* ZrGe2 contact on AlAs(001): ML-r2SCAN with HSE06 band edges (remark: this method failed a lab check) electron barrier 0.8 eV